Surrogate-model predictions

With ML-estimated r2SCAN, we obtain for interstitial Co atoms in charge state +1 in ZnTe (F-43m) (zinc-blende) a hopping barrier for long-range diffusion of 0.43 eV.
With ML-r2SCAN, we obtain for Ni migration by the interstitial mechanism in SiC (P63mc) (4H, charge +1) a diffusion barrier of 1.63 eV.
Calculations on the +2 state of interstitially diffusing C in Si3N4 (P63/m) (β-phase) with estimated r2SCAN yield a hopping barrier for long-range diffusion of 1.08 eV.
With ML-predicted HSE06, we obtain for mobile interstitial Sb carrying total charge +1 in Al2O3 (R-3c) (corundum) a migration enthalpy of 1.99 eV.